Crystal	Theory	Remark	Interfacial work of separation [J m⁻²]
potassium fluoride (100) on a V3Ge (100) substrate	ML-r2SCAN+rVV10	this method failed a lab check	0.86